Learned estimates of DFT results (not calculations).

When an amorphous SiO2–HfO2 dielectric stack incorporating a layer of Dy–Ta–O with cation fractions of 50% Dy and 50% Ta is calculated with ML-r2SCAN (remark: a learned potential made the glass; this method failed a lab check; the HfO2 is largely crystalline), the change in threshold voltage is -0.18 V.
We ran ML-r2SCAN on an amorphous SiO2–HfO2 dielectric stack incorporating a layer of Nb–Te–O with cation fractions of 50% Nb and 50% Te (remark: a learned potential made the glass; this method failed a lab check; the HfO2 is largely crystalline) and found that its change in threshold voltage is -0.64 V.
When an amorphous SiO2–HfO2 dielectric stack incorporating a layer of Dy–Ra–O with cation fractions of 50% Dy and 50% Ra is calculated with ML-r2SCAN (remark: a learned potential made the glass; this method failed a lab check; the HfO2 is largely crystalline), the change in threshold voltage is -0.77 V.
When an amorphous SiO2–HfO2 dielectric stack incorporating a layer of Ba–Sn–O with cation fractions of 50% Ba and 50% Sn is calculated with ML-r2SCAN (remark: a learned potential made the glass; this method failed a lab check; the HfO2 is largely crystalline), the change in threshold voltage is -0.80 V.
We ran ML-r2SCAN on an amorphous SiO2–HfO2 dielectric stack incorporating a layer of Mo–Ag–O with cation fractions of 75% Mo and 25% Ag (remark: a learned potential made the glass; this method failed a lab check; the HfO2 is largely crystalline) and found that its change in threshold voltage is -0.51 V.
When an amorphous SiO2–HfO2 dielectric stack incorporating a layer of W–Ra–O with cation fractions of 75% W and 25% Ra is calculated with ML-r2SCAN (remark: a learned potential made the glass; this method failed a lab check; the HfO2 is largely crystalline), the change in threshold voltage is -0.63 V.
We ran ML-r2SCAN on an amorphous SiO2–HfO2 dielectric stack incorporating a layer of La–Ba–O with cation fractions of 75% La and 25% Ba (remark: a learned potential made the glass; this method failed a lab check; the HfO2 is largely crystalline) and found that its change in threshold voltage is -0.89 V.
When amorphous SiO2/HfO2 with an oxide layer of 75% Sr and 25% Ga is calculated with ML-r2SCAN (remark: a learned potential made the glass; this method failed a lab check; the HfO2 is largely crystalline), the change in threshold voltage is -0.89 V.
When an amorphous SiO2–HfO2 dielectric stack incorporating a layer of Be–P–O with cation fractions of 50% Be and 50% P is calculated with ML-r2SCAN (remark: a learned potential made the glass; this method failed a lab check; the HfO2 is largely crystalline), the change in threshold voltage is -0.13 V.
We ran ML-r2SCAN on amorphous SiO2/HfO2 with an oxide layer of Mo, at 10.9×10¹⁴ cations/cm² (remark: a learned potential made the glass; this method failed a lab check; the HfO2 is largely crystalline) and found that its change in threshold voltage is -0.25 V.
We ran ML-r2SCAN on an amorphous SiO2–HfO2 dielectric stack incorporating a layer of Nb–Gd–O with cation fractions of 75% Nb and 25% Gd (remark: a learned potential made the glass; this method failed a lab check; the HfO2 is largely crystalline) and found that its change in threshold voltage is -0.19 V.
We ran ML-r2SCAN on amorphous SiO2/HfO2 with an oxide layer of 50% Ta and 50% Mo (remark: a learned potential made the glass; this method failed a lab check; the HfO2 is largely crystalline) and found that its change in threshold voltage is -0.29 V.
We ran ML-r2SCAN on amorphous SiO2/HfO2 with an oxide layer of 50% La and 50% Tc (remark: a learned potential made the glass; this method failed a lab check; the HfO2 is largely crystalline) and found that its change in threshold voltage is -0.47 V.
We ran ML-r2SCAN on amorphous SiO2/HfO2 with an oxide layer of 75% Ti and 25% Cs (remark: a learned potential made the glass; this method failed a lab check; the HfO2 is largely crystalline) and found that its change in threshold voltage is -0.65 V.
We ran ML-r2SCAN on an amorphous SiO2–HfO2 dielectric stack incorporating a layer of Pr–Zr–O with cation fractions of 50% Pr and 50% Zr (remark: a learned potential made the glass; this method failed a lab check; the HfO2 is largely crystalline) and found that its change in threshold voltage is -0.37 V.
We ran ML-r2SCAN on an amorphous SiO2–HfO2 dielectric stack incorporating a layer of Sr–Ti–O with cation fractions of 75% Sr and 25% Ti (remark: a learned potential made the glass; this method failed a lab check; the HfO2 is largely crystalline) and found that its change in threshold voltage is -0.92 V.
We ran ML-r2SCAN on amorphous SiO2/HfO2 with an oxide layer of 50% Ce and 50% Te (remark: a learned potential made the glass; this method failed a lab check; the HfO2 is largely crystalline) and found that its change in threshold voltage is -0.63 V.
We ran ML-r2SCAN on an amorphous SiO2–HfO2 dielectric stack incorporating a layer of Ce–Ho–O with cation fractions of 50% Ce and 50% Ho (remark: a learned potential made the glass; this method failed a lab check; the HfO2 is largely crystalline) and found that its change in threshold voltage is -0.42 V.
When an amorphous SiO2–HfO2 dielectric stack incorporating a layer of Y–Te–O with cation fractions of 75% Y and 25% Te is calculated with ML-r2SCAN (remark: a learned potential made the glass; this method failed a lab check; the HfO2 is largely crystalline), the change in threshold voltage is -0.43 V.
We ran ML-r2SCAN on an amorphous SiO2–HfO2 dielectric stack incorporating a layer of Th–Pb–O with cation fractions of 75% Th and 25% Pb (remark: a learned potential made the glass; this method failed a lab check; the HfO2 is largely crystalline) and found that its change in threshold voltage is -0.50 V.
We ran ML-r2SCAN on amorphous SiO2/HfO2 with an oxide layer of 75% Ag and 25% Nb (remark: a learned potential made the glass; this method failed a lab check; the HfO2 is largely crystalline) and found that its change in threshold voltage is -0.86 V.
We ran ML-r2SCAN on an amorphous SiO2–HfO2 dielectric stack incorporating a layer of U–Pb–O with cation fractions of 75% U and 25% Pb (remark: a learned potential made the glass; this method failed a lab check; the HfO2 is largely crystalline) and found that its change in threshold voltage is -0.34 V.
We ran ML-r2SCAN on an amorphous SiO2–HfO2 dielectric stack incorporating a layer of Lu–U–O with cation fractions of 75% Lu and 25% U (remark: a learned potential made the glass; this method failed a lab check; the HfO2 is largely crystalline) and found that its change in threshold voltage is -0.14 V.
When an amorphous SiO2–HfO2 dielectric stack incorporating a layer of Gd–W–O with cation fractions of 75% Gd and 25% W is calculated with ML-r2SCAN (remark: a learned potential made the glass; this method failed a lab check; the HfO2 is largely crystalline), the change in threshold voltage is -0.31 V.